Machine-learning estimates, not calculations

Calculations on Mo migration by the interstitial mechanism in ZrO2 in P21/c (monoclinic, charge +6) with ML-predicted DFT-r2SCAN yield a migration barrier of 2.2 eV.

Calculations on interstitial hafnium diffusion in diamond-cubic germanium (q = +1) with ML-predicted DFT-r2SCAN yield a migration barrier of 1.86 eV.

Calculations on the phosphorus–sodium complex (P$_\text{Si}$–Na$_\text{i}$) in 4H-carborundum with ML-predicted DFT-HSE06 (remark: shallow levels aren't counted) yield an E(2+/0) - E$_{VBM}$ of 2.74 eV.

With ML-DFT-HSE06, we obtain for the selenium–tungsten complex (SeO–WHf) in hafnium dioxide (HfO$_2$) in Pca2$_1$ a pairing energy (Se$_\text{O}^{••••••}$ + W$_\text{Hf}^{••}$ ⇌ (Se$_\text{O}$–W$_\text{Hf}$)$^{••••••••}$, > 0 is attractive) of -1.53 eV.

Calculations on the titanium–beryllium complex (Ti$_\text{Al}$–Be$_\text{i}$) in wurtzite aluminium nitride in P6$_3$mc with ML-predicted DFT-HSE06 yield a pairing energy (Ti$_\text{Al}$′ + Be$_\text{i}^{×}$ ⇌ (Ti$_\text{Al}$–Be$_\text{i}$)′, > 0 is attractive) of 0.91 eV.

Calculations on the scandium–zirconium complex (ScIn–ZrGa) in CuAu-I ordered GaInAs$_2$ (ordered alloy) with surrogate DFT-HSE06 yield a pairing energy (neutral defects, > 0 is attractive) of 0.01 eV.

With ML-estimated DFT-r2SCAN, we obtain for interstitial titanium diffusion in ordered crystalline indium gallium zinc oxide (q = +3) a migration barrier of 1.34 eV.

Calculations on Br migration by the interstitial mechanism in SiGe in F-43m (ordered zinc-blende, charge +3) with ML-DFT-r2SCAN yield a migration barrier of 1.93 eV.

With ML-predicted DFT-HSE06, we obtain for B on Zn's site next to C on Zn's site in zincite (ZnO) a pairing energy (n-type limit, E$_F$ = E$_c$, > 0 is attractive) of 0.87 eV.

With surrogate DFT-HSE06, we obtain for the lanthanum–beryllium complex (La$_\text{B}$–Be$_\text{i}$) in c-boron nitride a pairing energy (E$_F$ = E$_v$ + E$_g$/2, > 0 is attractive) of 1.29 eV.

Calculations on the beryllium–germanium complex (BeAl–GeAl) in alpha-aluminium oxide in R$\bar{3}$c with ML-estimated DFT-HSE06 yield a pairing energy (Be$_\text{Al}$′ + Ge$_\text{Al}$′′′ ⇌ (Be$_\text{Al}$–Ge$_\text{Al}$)′′′′, > 0 is attractive) of -0.85 eV.

With estimated DFT-HSE06, we obtain for the nitrogen–silicon complex (N$_\text{Si}$–Si$_\text{i}$) in diamond cubic elemental silicon a pairing energy (p-type limit, E$_F$ = E$_v$, > 0 is attractive) of 2.43 eV.

Calculations on Al on Si's site next to K on Si's site in β-Si3N4 in P63/m with estimated DFT-HSE06 yield a pairing energy (Al$_\text{Si}$′ + K$_\text{Si}$′′′ ⇌ (Al$_\text{Si}$–K$_\text{Si}$)′′′′, > 0 is attractive) of -1.59 eV.

With surrogate DFT-r2SCAN, we obtain for Sr migration by the vacancy mechanism in C in Fd-3m (diamond-cubic, on C's site, paired with a vacancy of C, charge +2) a migration barrier of 8.4 eV.

Calculations on Ga on Hf's site next to Sb on Hf's site in HfZrO4 in Pc (an ordered alloy) with surrogate DFT-HSE06 yield a pairing energy (Ga$_\text{Hf}$′′′ + Sb$_\text{Hf}$′ ⇌ (Ga$_\text{Hf}$–Sb$_\text{Hf}$)′′′′, > 0 is attractive) of -0.04 eV.

Calculations on interstitial indium diffusion in tetragonal tin(II) oxide (q = +3) with ML-DFT-r2SCAN yield a migration barrier of 0.87 eV.